These calculated values have been blurred a little, so none is exact.

Result for Si on Al's site next to Si on Al's site in rhombohedral LaAlO3 (R-3c), approximate HSE06 level, association energy (> 0 is attractive) for neutral pair from neutral constituents: about -0.59 eV.
Question: For a B–C defect pair (B_Si–C_Si) in 3C-SiC, what is the association energy (> 0 is attractive) for neutral pair from neutral constituents in approximate HSE06? Answer: 0.40 eV.
With the approximate HSE06 functional, the association energy (> 0 is attractive) for neutral pair from neutral constituents for a F–F defect pair (F_O–F_O) in rhombohedral LaAlO3 (No. 167) works out to about -0.77 eV.
The association energy (> 0 is attractive) for neutral pair from neutral constituents that approximate HSE06 assigns to a Mg–O defect pair (Mg_Si–O_i) in β-Si3N4 (No. 176) (remark: Mg_Si–O_i(0) can rearrange into a lower defect; Mg_Si–O_i can rearrange into a lower defect) is 1.9 eV.
